Within ML-r²SCAN+rVV10 with HSE06 band edges, MoP(0001) deposited on ilmenite-type CaSnO3(01-12), coincidence cell 2 (remark: this method failed a lab check) is found to have an electron barrier of 0.91 eV.
Within ML-r²SCAN, the (111) surface of Sr2NiWO6 (Fm-3m) is found to have an ionization energy of 4.55 eV.
Within ML-r²SCAN, amorphous Co81Si19 (remark: a learned potential made the glass) is found to have a formation energy of -0.06 eV/atom.
Within ML-r²SCAN+rVV10, S5 Sr6 Te1 (P-31m) is found to have a mean electron effective mass of 0.43 m_e.
H1 Mg1 P1 (C2) was studied in ML-r²SCAN, where its estimated band gap equals 2.20 eV.
Within ML-r²SCAN, La1 O6 Pb1 Sb1 (P312) is found to have a static dielectric constant of 15.3.
Within ML-r²SCAN+rVV10 with HSE06 band edges, I41md NbAs(001) on Cmcm Ta3N5(110) (remark: this method failed a lab check) is found to have an electron barrier of 0.32 eV.
Within ML-r²SCAN+rVV10, HgZnAsBr (Pmmm) is found to have a hole mass of 0.43 m_e.